Surrogate-model predictions

With ML-predicted r2SCAN+rVV10, we obtain for Fm-3m LaSe(100) on Pnma PdGe(101) a work of separation of 1.77 J/m².
With ML-predicted r2SCAN+rVV10, we obtain for MgSe2(110) on top of titanium dioxide (110) (P42/mnm) a work of separation of 1.24 J/m².
With ML-predicted r2SCAN+rVV10, we obtain for Ti2AlC(0001) on top of osmium(0001) a work of separation of 5.77 J/m².
With ML-predicted r2SCAN+rVV10, we obtain for aluminum antimonide (111)A on top of strontium chloride (111) a work of separation of 0.23 J/m².
Calculations on molybdenum(110) on top of Bi2Al4O9(001) with ML-predicted r2SCAN+rVV10 (remark: this method failed a lab check: work of separation) yield a work of separation of 1.71 J/m².
With ML-predicted r2SCAN+rVV10, we obtain for silver(100) on top of cesium lead chloride (110) (remark: this method failed a lab check: work of separation) a work of separation of 0.43 J/m².
With ML-predicted r2SCAN+rVV10, we obtain for P6/mmm NbB2(11-20) on Pm-3m TmIn3(111) a work of separation of 2.79 J/m².
Calculations on tantalum diarsenide (20-1) on top of Ba2ZrO4(001) with ML-predicted r2SCAN+rVV10 (remark: this method failed a lab check: work of separation) yield a work of separation of 0.58 J/m².
Calculations on tungsten carbide (10-10) on top of YRh2(111) with ML-predicted r2SCAN+rVV10 yield a work of separation of 3.94 J/m².
Calculations on P4/mmm TiAl(001) on Pm-3m CsCl(110) with ML-predicted r2SCAN+rVV10 (remark: this method failed a lab check: work of separation) yield a work of separation of 0.47 J/m².
Calculations on HfRu(110) on top of tantalum disilicide (0001) with ML-predicted r2SCAN+rVV10 yield a work of separation of 4.45 J/m².
Calculations on Fm-3m Co2FeAl(100) on F-43m ZrCoBi(110) with ML-predicted r2SCAN+rVV10 (remark: this method failed a lab check: work of separation) yield a work of separation of 3.08 J/m².